Machine-learning estimates, not calculations

We ran ML-predicted r²SCAN+rVV10 on HfRu(111) covered by TaSi2(0001) and found that its interfacial work of separation is 5.06 J/m².
We ran ML-predicted r²SCAN+rVV10 on SrCaGe(001) covered by Sb(01-15) (remark: this method failed a lab check: work of separation) and found that its interfacial work of separation is 1 J/m².
We ran ML-predicted r²SCAN+rVV10 on Fm-3m LaN(100) on Pna21 CdP2(100) and found that its interfacial work of separation is 1 J/m².
We ran ML-predicted r²SCAN+rVV10 on Fm-3m PbTe(100) on P-4m2 CdZnTe2(001) [zincblende (100)] and found that its interfacial work of separation is 0.54 J/m².
We ran ML-predicted r²SCAN+rVV10 on Sr2ZnN2(001) covered by CuInS2(101) and found that its interfacial work of separation is 0.59 J/m².
When NaInSe2(11-20) covered by WC(10-11) is calculated with ML-predicted r²SCAN+rVV10 (remark: this method failed a lab check: work of separation), the interfacial work of separation is 1.89 J/m².
When Ag3AsSe3(11-20) covered by WSe2(0001) is calculated with ML-predicted r²SCAN+rVV10, the interfacial work of separation is 0.28 J/m².
We ran ML-predicted r²SCAN+rVV10 on Rh(001) on a GaN(11−20) substrate (remark: this method failed its lab check) and found that its interfacial work of separation is 2.62 J/m².